Pnma PtSi (011)/Fm-3m Ba2MgWO6 (100) interface | ML-r2SCAN+rVV10 with HSE06 band edges (remark: this method failed a lab check) | barrier height Φ_Bn 0.60 eV
Aem2 Ta3S2(010) on P63mc GaN(0001)A, fit 2 | ML-r2SCAN+rVV10 with HSE06 band edges (remark: this method failed a lab check) | barrier height Φ_Bn 0.47 eV
P6_3/mmc Cr2AlC (0001)/P6_3mc ZnO (10-10) interface | ML-r2SCAN+rVV10 with HSE06 band edges (remark: this method failed a lab check) | barrier height Φ_Bn -0.03 eV
Pm-3m Sr3SnO (100)/Pnma YF3 (010) interface | ML-r2SCAN+rVV10 with HSE06 band edges (remark: this method failed a lab check) | barrier height Φ_Bn 2.40 eV
P6_3/mmc Be (10-10)/F-43m ScAuSn (110) interface | ML-r2SCAN+rVV10 with HSE06 band edges (remark: this method failed a lab check) | barrier height Φ_Bn 0.21 eV
P63/mmc Zr3Al3C5(0001) on P-6m2 InSe(0001) | ML-r2SCAN+rVV10 with HSE06 band edges (remark: this method failed a lab check) | barrier height Φ_Bn 0.47 eV
Fm-3m NiSi2(111) on P63/mmc SrIn2P2(0001) | ML-r2SCAN+rVV10 with HSE06 band edges (remark: this method failed a lab check) | barrier height Φ_Bn 0.91 eV
Im-3m K (110)/Pn-3m SiC2N4 (100) interface | ML-r2SCAN+rVV10 with HSE06 band edges (remark: this method failed a lab check) | barrier height Φ_Bn 2.08 eV
R-3m As (0001)/P-4m2 Si3Ge (110) [diamond structure (100)] interface | ML-r2SCAN+rVV10 with HSE06 band edges (remark: this method failed a lab check) | barrier height Φ_Bn 0.26 eV
Fm-3m TaC (100)/Fm-3m CdF2 (111) interface, coincidence cell 3 | ML-r2SCAN+rVV10 with HSE06 band edges (remark: this method failed a lab check) | barrier height Φ_Bn 0.08 eV
I4/mmm NbPd3(112) on R-3m AgInO2(11-20) | ML-r2SCAN+rVV10 with HSE06 band edges (remark: this method failed a lab check) | barrier height Φ_Bn -0.06 eV
Fm-3m Au (100)/R-3m CaCN2 (11-20) interface, coincidence cell 2 | ML-r2SCAN+rVV10 with HSE06 band edges (remark: this method failed a lab check) | barrier height Φ_Bn 3.32 eV